Estimates, from a fitted model

# ML-estimated thermal conductivity [W/(m K)]; ML-estimated bulk modulus [GPa]; ML-estimated atomic volume [Å³/atom]; ML-estimated formation enthalpy [eV/atom]
CsNaWO₄ 1.2 26.4 19.33 -2.32
K3As4Br3O15 1.6 27.8 16.82 -1.18
Ni₃Fe₂S₂ 3.9 120 12.80 -0.36
BaHfSe₃ 0.9 62 27.6 -1.88
MgCoF₄ 4.1 95 11.41 -3.07
GdLu5CoO10 2.5 163 13.06 -3.53
NdNb₂Ni₄ 10 147 15.38 -0.29
Rb4ZrSe4 0.68 16.2 37.8 -1.51
MgSiLi₀.₁N₁.₉Yb₀.₀₂O₀.₀₃ 14 168 10.91 -1.40
F8GdLi2Y (I41/a) 3.9 79 12.18 -4.03
PbTe₀.₇₅Se₀.₂₅ 1.5 43.5 32.1 -0.39
CuCo₀.₉₇Sn₁.₀₃S₄ 2.0 82 18.41 -0.53
VSn₃N₄ 10 91 14.31 -0.22
FeSb₂Pt₂S₈ 2.2 45.4 20.8 -0.40
Li3Bi2F9 1.2 56 12.34 -2.71
GeH₁₄C₄S₂I₆N₈ 1.2 10.3 17.17 -0.15
Sr4LuB3O10 1.7 82 13.39 -3.24
Bi₀.₈₅Mo₀.₁₅ClO 1.1 50.0 18.59 -1.40
Cs₂V₂ZnCl₂O₆ 1.1 24.6 21.0 -2.25
SeF₆ 1.5 6.9 14.77 -1.62
Fe₁.₉Mg₀.₁SiO₄ 3.0 143 10.82 -2.24
KLu(WS4)2 (C2/c) 1.6 28.2 24.6 -1.00
AgCu2InS4 1.7 68 20.5 -0.41
Ho₆FeTe₂ 1.2 60 26.0 -0.75